{"compound": "B2Mg3N4", "space_group": "Ibam, orthorhombic", "system": "substitutional vanadium on the magnesium site", "method": "ML-DD-RSH-CAM", "remark": "further charges may be stable", "donor level (+1/0) above Ev [eV]": 3.0}
{"compound": "AgO3V", "space_group": "Cm, monoclinic", "system": "substitutional chlorine on the oxygen site", "method": "ML-r2SCAN with HSE06 band edges", "remark": "further charges may be stable", "donor level (+1/0) above Ev [eV]": 1.4}
{"compound": "CaCuP", "space_group": "P63/mmc, hexagonal", "system": "substitutional zirconium on the copper site", "method": "ML-r2SCAN with HSE06 band edges", "remark": "further charges may be stable", "donor level (+1/0) above Ev [eV]": 0.3}
{"compound": "ordered MgTe0.5Se0.5", "space_group": "Cm, monoclinic", "system": "substitutional yttrium on the magnesium site", "method": "ML-r2SCAN+rVV10 with HSE06 band edges", "remark": "further charges may be stable", "donor level (+1/0) above Ev [eV]": 2.6}
{"compound": "O8Sr6Ti", "space_group": "Fm-3m, cubic", "system": "titanium-on-strontium antisite", "method": "ML-DFT-HSE06", "remark": "further charges may be stable", "donor level (+1/0) above Ev [eV]": 4.1}
{"compound": "ordered InAs0.5P0.5", "space_group": "I-42d, tetragonal", "system": "substitutional gallium on the indium site", "method": "ML-r2SCAN+rVV10 with HSE06 band edges", "remark": "further charges may be stable", "donor level (+1/0) above Ev [eV]": 0.0}
{"compound": "Cu2HgSiTe4", "space_group": "I-42m, tetragonal", "system": "substitutional lanthanum on the mercury site", "method": "ML-DFT-HSE06", "remark": "further charges may be stable", "donor level (+1/0) above Ev [eV]": 0.8}
{"compound": "AlGd3MgS7", "space_group": "P63, hexagonal", "system": "aluminum vacancy", "method": "ML-r2SCAN with HSE06 band edges", "remark": "further charges may be stable", "donor level (+1/0) above Ev [eV]": 1.1}
{"compound": "As4Ba4Zr", "space_group": "P21/c, monoclinic", "system": "barium vacancy", "method": "ML-r2SCAN+rVV10 with HSE06 band edges", "remark": "further charges may be stable", "donor level (+1/0) above Ev [eV]": 0.2}
{"compound": "Mg3O5Ti", "space_group": "P-1, triclinic", "system": "oxygen vacancy", "method": "ML-DD-RSH-CAM", "remark": "further charges may be stable", "donor level (+1/0) above Ev [eV]": 5.2}
{"compound": "Ba2S2SeSr", "space_group": "P222, orthorhombic", "system": "native selenium interstitial", "method": "ML-DFT-HSE06", "remark": "further charges may be stable", "donor level (+1/0) above Ev [eV]": 0.4}
{"compound": "FNSSrZr", "space_group": "Amm2, orthorhombic", "system": "fluorine vacancy", "method": "ML-DD-RSH-CAM", "remark": "further charges may be stable", "donor level (+1/0) above Ev [eV]": 2.9}
{"compound": "ordered Zn0.25Hg0.75S", "space_group": "P-43m, cubic", "system": "native mercury interstitial", "method": "ML-DFT-HSE06", "remark": "further charges may be stable", "donor level (+1/0) above Ev [eV]": 1.0}
{"compound": "Ga2O4Zn", "space_group": "Fd-3m, cubic", "system": "oxygen vacancy", "method": "ML-DD-RSH-CAM", "remark": "further charges may be stable", "donor level (+1/0) above Ev [eV]": 4.2}
{"compound": "AgBa4Bi2Cu", "space_group": "P4/mmm, tetragonal", "system": "bismuth-on-silver antisite", "method": "ML-r2SCAN with HSE06 band edges", "remark": "further charges may be stable", "donor level (+1/0) above Ev [eV]": 0.4}
{"compound": "BaPt2S3", "space_group": "P41212", "system": "Pr on Pt's site", "method": "ML-DFT-HSE06", "remark": "further charges may be stable; 4f levels left out", "donor level (+1/0) above Ev [eV]": 1.8}
{"compound": "Zn2GaO2N", "space_group": "Cmc21", "system": "Si on Ga's site", "method": "ML-DD-RSH-CAM", "remark": "further charges may be stable", "donor level (+1/0) above Ev [eV]": 3.5}
{"compound": "PbTiO3", "space_group": "P4mm", "system": "Bi on Pb's site", "method": "ML-r2SCAN with HSE06 band edges", "remark": "further charges may be stable", "donor level (+1/0) above Ev [eV]": 2.8}
{"compound": "inverse spinel O4SnZn2", "space_group": "P4122, tetragonal", "system": "substitutional lithium on the zinc site", "method": "ML-DD-RSH-CAM", "remark": "further charges may be stable", "donor level (+1/0) above Ev [eV]": 1.4}
{"compound": "Mg2P2Zn", "space_group": "P3m1, trigonal", "system": "substitutional cobalt on the zinc site", "method": "ML-r2SCAN with HSE06 band edges", "remark": "further charges may be stable", "donor level (+1/0) above Ev [eV]": 0.1}
{"compound": "HfO3Ra", "space_group": "R-3c, rhombohedral", "system": "hafnium-on-radium antisite", "method": "ML-DD-RSH-CAM", "remark": "further charges may be stable", "donor level (+1/0) above Ev [eV]": 5.4}
{"compound": "PbAg2S2", "space_group": "I41/amd", "system": "interstitial Ag", "method": "ML-DFT-HSE06", "remark": "further charges may be stable", "donor level (+1/0) above Ev [eV]": 1.6}
{"compound": "GaGeNSr2", "space_group": "P21/m, monoclinic", "system": "substitutional nickel on the gallium site", "method": "ML-DFT-HSE06", "remark": "further charges may be stable", "donor level (+1/0) above Ev [eV]": 0.0}
{"compound": "Ca2O7Ta2", "space_group": "C2/m, monoclinic", "system": "substitutional chlorine on the oxygen site", "method": "ML-DFT-HSE06", "remark": "further charges may be stable", "donor level (+1/0) above Ev [eV]": 4.5}
{"compound": "GeMg2O4", "space_group": "Imma, orthorhombic", "system": "substitutional aluminum on the magnesium site", "method": "ML-DFT-HSE06", "remark": "further charges may be stable", "donor level (+1/0) above Ev [eV]": 4.9}
{"compound": "Na8N2Se", "space_group": "I41md", "system": "N vacancy", "method": "ML-r2SCAN with HSE06 band edges", "remark": "further charges may be stable", "donor level (+1/0) above Ev [eV]": 1.6}
{"compound": "Th2Bi3Te5Pd3O20", "space_group": "P-31c", "system": "O vacancy", "method": "ML-DD-RSH-CAM", "remark": "further charges may be stable", "donor level (+1/0) above Ev [eV]": 1.9}
{"compound": "KDyS2", "space_group": "R-3m", "system": "Cl on S's site", "method": "ML-DFT-HSE06", "remark": "further charges may be stable; 4f levels left out", "donor level (+1/0) above Ev [eV]": 3.2}
{"compound": "ordered Mg0.25Cd0.75O", "space_group": "P-43m, cubic", "system": "substitutional scandium on the magnesium site", "method": "ML-DD-RSH-CAM", "remark": "further charges may be stable", "donor level (+1/0) above Ev [eV]": 2.8}
{"compound": "KO8P2Sb", "space_group": "R-3, rhombohedral", "system": "native potassium interstitial", "method": "ML-r2SCAN with HSE06 band edges", "remark": "further charges may be stable", "donor level (+1/0) above Ev [eV]": 4.3}
{"compound": "ordered Bi2Te1.5Se1.5", "space_group": "Cm, monoclinic", "system": "substitutional iodine on the tellurium site", "method": "ML-DFT-HSE06", "remark": "further charges may be stable", "donor level (+1/0) above Ev [eV]": 0.7}
{"compound": "GaMg2Nb9O24", "space_group": "P3m1, trigonal", "system": "substitutional chlorine on the gallium site", "method": "ML-DFT-HSE06", "remark": "further charges may be stable", "donor level (+1/0) above Ev [eV]": 0.6}